Output of a DFT surrogate for possibly hypothetical materials (not first-principles results).

With ML-DFT-r2SCAN, we obtain for Mg$_{2}$Sc$_{2}$Zn (I4/mmm, #139) a predicted E$_{g}$ of 0.0 eV. Calculations on crystalline PdRe on amorphous HfO2 with ML-DFT-r2SCAN (remark: a learned potential made the glass; this method failed a lab check) yield a metal gate effective work function of 4.6 eV. With ML-DFT-r2SCAN, we obtain for Zn5Ga3 (I-4m2) a shear modulus G of 18 GPa. With ML-r2SCAN+rVV10, we obtain for EuSe (Fm$\bar{3}$m, #225) a bulk modulus B$_{0}$ of 52 GPa.